Surrogate-model predictions

Calculations on the P63/mmc Ta3AlC2 (0001)/P63mc AlN (11-20) interface with ML-estimated r2SCAN+rVV10 (remark: this method failed a lab check: work of separation) yield a work of separation of 2.77 J/m².
Calculations on the P21/c MoO2 (100)/Fm-3m NaF (100) interface with ML-estimated r2SCAN+rVV10 (remark: this method failed a lab check: work of separation) yield a work of separation of 0.74 J/m².